Rough figures, taken from calculations and perturbed at random

* ferroelectric orthorhombic HfO2, F on O's site next to Sc on Hf's site: approximate HSE06 complex binding energy, F_O(+1) + Sc_Hf(0) → F_O–Sc_Hf(+1) 0.3 eV
* wurtzite GaN [P63mc], C_Ga-Cd_Ga pair: approximate HSE06 pair binding energy for a Fermi level at mid-gap 1.04 eV
* sapphire (Al2O3), Ca on Al's site next to F on O's site: approximate HSE06 +1/0 ionization level above the VBM 1.33 eV